Predictions of a model fitted to DFT for known or invented materials

[ML-r2SCAN meta-GGA] CaYbB4Ir2Rh2 (Cm, #8): ε_2 at 0.75 eV excluding the intraband (Drude) term = 25.8